ML estimates for materials that may not exist

When Ba4CaEr4Pt2O15 in P63/mcm is calculated with ML-DFT-r2SCAN, the bulk elastic modulus is 121 GPa.
We ran ML-r²SCAN+U on Zn3Cu2Si4O14 in C2/c, #15 and found that its hole effective mass m_p* is 7.3 m0.
When Os4H12BKO12Sr in P1, #1 is calculated with ML-DFT-HSE06, the optical dielectric constant is 3.29.
When Ba5BiMo4O8F21 in P-1, #2 is calculated with ML-DFT-r2SCAN, the bulk elastic modulus is 46.3 GPa.
We ran ML-r²SCAN+rVV10 with HSE06 band edges on a film of tetragonal Pt2Si(101) on hexagonal CaTa4O11(11-22) (remark: this method failed a lab check) and found that its Schottky barrier height for electrons is 1.79 eV.
When a film of hexagonal Nb2GaC(0001) on tetragonal CuGaTe2(110) is calculated with ML-r²SCAN+rVV10 with HSE06 band edges (remark: this method failed a lab check), the Schottky barrier height for electrons is 0.46 eV.
When La2Te15H14N4O18 in Cc, #9 is calculated with ML-r²SCAN+rVV10, the hole effective mass m_p* is 5.1 m0.
When a dilute S solute in tin (Sn) in Im-3m, #229 is calculated with ML-DFT-r2SCAN, the solution energy referenced to the solute's elemental chemical potential is 0.09 eV.